Estimates for ideal, clean interfaces

Al(110)/Co₂FeAl(100) stack | ML-r²SCAN+rVV10 | work per unit area to separate the interface into two free surfaces: 4.64 J/m^2
LaCd(110)/La₃TaO₇(001) stack | ML-r²SCAN+rVV10 (remark: this method failed a lab check: work of separation) | work per unit area to separate the interface into two free surfaces: 1.95 J/m^2
Pt₃Si(101̄)/NaInSe₂(101̄4) stack | ML-r²SCAN+rVV10 (remark: this method failed a lab check: work of separation) | work per unit area to separate the interface into two free surfaces: 1.03 J/m^2
HfB₂(101̄1)/InTaO₄(110) stack | ML-r²SCAN+rVV10 (remark: this method failed a lab check: work of separation) | work per unit area to separate the interface into two free surfaces: 2.14 J/m^2